Estimates for ideal, clean interfaces

* Sb(0001)/CrB-type YSi(111) interface: ML-r²SCAN+rVV10 (remark: this method has passed no lab check, and failed one on pairs that react) work of separation 0.86 J/m²
* Pm-3m Pd3Sn(111) on P63mc BeO(0001)A: ML-r²SCAN+rVV10 (remark: this method failed a lab check: work of separation) work of separation 0.82 J/m²
* monoclinic Ca₃V₂O₈(112̄) covered by CsCl-type TbZn(100): ML-r²SCAN+rVV10 (remark: this method failed a lab check: work of separation) work of separation 1.93 J/m²
* hexagonal LiO(101̄2) covered by bcc Nb(100): ML-r²SCAN+rVV10 (remark: this method failed a lab check: work of separation) work of separation 7.48 J/m²